Q: What does ML-r²SCAN give for the (100) Al4OsCu2Ga surface in Pmm2, #25?
A: The surface energy is 1.46 J/m2.

Q: What does ML-r²SCAN give for Mn3CAs in Cmcm, #63?
A: The phonon-limited resistivity at 300 K is 77 μΩ cm.

Task: estimate the ML-r2SCAN+rVV10 result for Si0.75La0.13Mg0.12O0.889N0.618 glass (remark: a learned potential made the glass).
Answer: formation energy -2.26 eV/atom

Q: What does ML-r²SCAN give for the (10-11) Cs2Sn2Ge2O7 surface in P-3m1, #164?
A: The surface energy is 0.50 J/m2.

Task: estimate the ML-r2SCAN+rVV10 result for a stack of two ScBr3 monolayers (remark: this method failed a lab check).
Answer: work of separation 0.179 J/m²

Task: estimate the ML-r²SCAN result for the (-211) surface of AgV2F12 in P-1.
Answer: ionization energy 9.49 eV

Task: estimate the ML-r2SCAN+rVV10 result for the cubic ScAs(100)/β′-NbRu(101) interface (remark: this method failed a lab check).
Answer: work of separation 2.61 J/m²

Q: What does ML-r²SCAN give for VH2 on AlGaN2(0001)?
A: The interface energy is 0.49 J/m².

Task: estimate the ML-r²SCAN result for the (20-1) Sr(BrO3)2·H2O surface in C2/c, #15.
Answer: ionization energy 7.46 eV

Q: What does ML-HSE06 with spin–orbit coupling give for InAs0.5P0.5/Cd0.1875Mg0.8125Se0.75Te0.25 on GaSb(001) (remark: this method failed a lab check)?
A: The electron barrier from the first layer into the second is 0.97 eV.

Q: What does ML-RPBE give for the (311) surface of FeMgBe4 in F-43m?
A: The adsorption energy of H by RPBE is -0.75 eV.

Task: estimate the ML-r2SCAN+rVV10 result for amorphous Si68B17Na15 oxide (remark: a learned potential made the glass).
Answer: density 2.21 g/cm³

Task: estimate the ML-HSE result for Ra4SnGeS8 in Pmc21.
Answer: predicted band gap 3.23 eV

Task: estimate the ML-r2SCAN+rVV10 result for Ge2OSe in Pmc2_1, #26.
Answer: bulk modulus 29.0 GPa

Q: What does ML-r²SCAN give for the (102) surface of CaTiNiPtBi2 in I212121 (from the bulk band edges)?
A: The ionization energy is 3.88 eV.

Task: estimate the ML-r²SCAN result for NaNiF5 in Pna2_1, #33 (temperature: 300).
Answer: mean lattice thermal conductivity with one isotope of each element at 300 K by the Boltzmann equation in r2SCAN 1.04 W/(m K)

Q: What does ML-r2SCAN+rVV10 give for AgAl5Se8 in P-42m, #111?
A: The mean electron mass is 0.31 m_e.

Task: estimate the ML-HSE result for the (11-20) ordered Mg0.8Hg0.2Se surface in R3m, #160 (from the bulk band edges).
Answer: ionization energy 6.05 eV

Q: What does ML-r2SCAN+D3 give for amorphous Sb9Si8Se83 (remark: a learned potential made the glass)?
A: The formation energy is -0.07 eV/atom.

Task: estimate the ML-r2SCAN+rVV10 result for (SiO2)0.895(La2O3)0.072(Al2O3)0.033 glass (remark: a learned potential made the glass).
Answer: formation energy -3.09 eV/atom

Q: What does ML-r²SCAN give for RaTcF6 in R-3m, #166?
A: The hole mass is 21.2 m_e.

Q: What does ML-r2SCAN+rVV10 with HSE06 band edges give for the orthorhombic IrGe(011)/rhombohedral Al2O3(0001) interface, fit 2 (remark: this method failed a lab check)?
A: The electron barrier is 4.84 eV.

Task: estimate the ML-HSE result for the (001) Mg3Ni2Sn3Ge2O15 surface in Pnma, #62 (from the bulk band edges).
Answer: ionization energy 7.78 eV

Task: estimate the ML-r²SCAN result for Nb3Ga2 on GaAs(100).
Answer: interface energy 0.91 J/m²

Q: What does ML-r2SCAN+rVV10 give for (In2O3)0.37(ZnO)0.452(SiO2)0.178 glass (remark: a learned potential made the glass)?
A: The Young's modulus is 98 GPa.

Task: estimate the ML-HSE result for the (11-3) surface of C2S3 in P21/c (from the bulk band edges).
Answer: ionization energy 6.39 eV

Task: estimate the ML-r²SCAN result for ordered Ga0.4Al0.6N in P6_3mc, #186.
Answer: energy of formation -1.21 eV/atom

Q: What does ML-r²SCAN give for the (301) Ta8Al surface in I4/mmm, #139?
A: The surface energy is 2.51 J/m2.

Q: What does ML-GGA-PBEsol give for Mn6In4Ni9Sn2Pt3 in Imm2, #44?
A: The shear modulus is 50 GPa.

Task: estimate the ML-r²SCAN result for V2NH2 in P-3m1, #164.
Answer: plasma energy in r2SCAN 5.01 eV

Task: estimate the ML-r2SCAN+rVV10 with HSE06 band edges result for an Os(10-10) contact to 1L HfS2 (remark: this method failed a lab check).
Answer: electron barrier 0.56 eV

Task: estimate the ML-r2SCAN+rVV10 with HSE06 band edges result for an Al(100) contact to 1L PtS2 (remark: this method failed a lab check).
Answer: electron barrier 1.09 eV